Machine-learning estimates, not calculations

formula, functional, remark, result
hexagonal CdBr2(0001) [4H polytype]/cubic BaSe(100) interface, ML-r2SCAN+rVV10, -, separation work 0.26 J m⁻²
hexagonal YB2(10-11)/hexagonal TaGe2(10-11) interface, ML-r2SCAN+rVV10, -, separation work 2.5 J m⁻²
P6/mmm ThIr5(10-10) on Fm-3m Cu(110), ML-r2SCAN+rVV10, -, separation work 3.6 J m⁻²
cubic YPtSb(110)/cubic CsPbF3(110) interface, ML-r2SCAN+rVV10, -, separation work 1.17 J m⁻²
W(111) [Im-3m]/hexagonal NbSe2(0001) interface, ML-r2SCAN+rVV10, -, separation work 2.16 J m⁻²
P63/mmc Er(10-11) on P-3m1 MgCl2(0001), ML-r2SCAN+rVV10, this method failed a lab check: work of separation, separation work 0.39 J m⁻²
tetragonal CuInSe2(110)/tetragonal Sr3Ti2O7(001) interface, ML-r2SCAN+rVV10, -, separation work 0.62 J m⁻²
tetragonal Ga2Te5(100)/trigonal Sm2O2S(0001) interface, ML-r2SCAN+rVV10, -, separation work 0.34 J m⁻²
cubic LuS(100)/tetragonal BaSe3(001) interface, ML-r2SCAN+rVV10, this method failed a lab check: work of separation, separation work 1.87 J m⁻²
Im-3m Li(110) on Pm-3m ErMg(110), ML-r2SCAN+rVV10, -, separation work 1.41 J m⁻²
I4/mmm Ba2ZrS4(001) on Fm-3m KI(100), ML-r2SCAN+rVV10, -, separation work 0.54 J m⁻²
tetragonal Mn2Au(001)/orthorhombic RuGa2(001) interface, ML-r2SCAN+rVV10, this method failed a lab check: work of separation, separation work 2.96 J m⁻²
Pm-3m TbZn(110) on P42/nmc HfO2(100), ML-r2SCAN+rVV10, this method failed a lab check: work of separation, separation work 2.19 J m⁻²
TiO2(110) [P42/mnm]/orthorhombic PbO(100) interface, ML-r2SCAN+rVV10, -, separation work 0.37 J m⁻²
tetragonal TiSb2(110)/rhombohedral PdCoO2(0001) interface, ML-r2SCAN+rVV10, -, separation work 4.08 J m⁻²
hexagonal Zr5Al3C(10-11)/cubic FeRh(110) interface, ML-r2SCAN+rVV10, -, separation work 3.35 J m⁻²
Cu(001) on top of CoO-terminated PtCoO2(01−11) (delafossite type), ML-r2SCAN+rVV10, "this method has passed no lab check, and failed one on pairs that react", ideal work of separation (W_sep) 2.31 J m⁻²
P6/mmm YCu5(0001) on Pm-3m SrHg(111), ML-r2SCAN+rVV10, -, separation work 2.02 J m⁻²
orthorhombic Ni2Si(001)/rhombohedral SnSb2Te4(0001) interface, ML-r2SCAN+rVV10, this method failed a lab check: work of separation, separation work 1.14 J m⁻²
cubic LaRu2(100)/rhombohedral NaTmS2(10-14) interface, ML-r2SCAN+rVV10, this method failed a lab check: work of separation, separation work 1.65 J m⁻²
tetragonal Cu2ZnGeS4(001)/cubic BaF2(111) interface, ML-r2SCAN+rVV10, -, separation work 0.41 J m⁻²
rhombohedral RbHoS2(0001)/rhombohedral NiCl2(0001) interface, ML-r2SCAN+rVV10, -, separation work 0.19 J m⁻²
Pm-3m ScPd3(100) on Fm-3m Au(100), ML-r2SCAN+rVV10, -, separation work 3.97 J m⁻²
SiO2(100) [I-42d]/tetragonal LiOH(001) interface, ML-r2SCAN+rVV10, -, separation work 0.37 J m⁻²
hexagonal Y5Si3(0001)/rhombohedral GaF3(0001) interface, ML-r2SCAN+rVV10, this method failed a lab check: work of separation, separation work 3.48 J m⁻²
Sb(0001) on top of RuO2(110) (rutile type), ML-r2SCAN+rVV10, "this method has passed no lab check, and failed one on pairs that react", ideal work of separation (W_sep) 1.03 J m⁻²
Ce(111) on top of OsB2(210) (ruthenium diboride type), ML-r2SCAN+rVV10, "this method has passed no lab check, and failed one on pairs that react", ideal work of separation (W_sep) 3.81 J m⁻²
tetragonal PbTiO3(210)/tetragonal MgGeAs2(001) interface, ML-r2SCAN+rVV10, -, separation work 1.22 J m⁻²
orthorhombic Fe3C(110)/cubic K2Se(111) interface, ML-r2SCAN+rVV10, this method failed a lab check: work of separation, separation work 0.79 J m⁻²
cubic Ta(110)/orthorhombic LaInO3(001) interface, ML-r2SCAN+rVV10, this method failed a lab check: work of separation, separation work 3.72 J m⁻²
Cmmm Ta5B6(111) on Pm-3m CoAl(100), ML-r2SCAN+rVV10, -, separation work 5.49 J m⁻²
cubic PbS(100)/tetragonal Cu2ZnGeTe4(100) interface, ML-r2SCAN+rVV10, -, separation work 0.25 J m⁻²